Estimated by a model fitted to DFT

crystal; symmetry; case; theory; remark; transition level above valence band (0/-1) [eV]
monoclinic HfO2; P21/c; Nb on Hf's site next to Ta on Hf's site; surrogate hybrid DFT (HSE06); shallow levels aren't counted; 4.75